Properties predicted by machine learning (not simulated directly)

| formula | space group | functional | remark | estimated band gap [eV] |
|---|---|---|---|---|
| CrSrTiF6 | Pbcn | ML-r²SCAN+U | - | 1.8 |
| Hg2ZnIn | P4/mmm, #123 | ML-DFT (r2SCAN) | - | 0.0 |
| Sr2PtAu | P21/m | ML-DFT (r2SCAN) | - | 0.0 |
| Cd3(CaO3)2Cl2 | C2/m, #12 | ML-r²SCAN+D4 | - | 1.9 |
| C12H16Cl4CuN2 | C2/c, #15 | ML-r²SCAN+rVV10 | - | 1.3 |
| Ca3Pm3Tl2OPu | P4mm, #99 | ML-r²SCAN+rVV10 | 4f levels left out | 0.0 |
| Ce4Y2C2N7Cl5 | P2_1, #4 | ML-DFT (r2SCAN) | - | 0.7 |
| U2RuGa8 | P4/mmm, #123 | ML-DFT (r2SCAN) | - | 0.0 |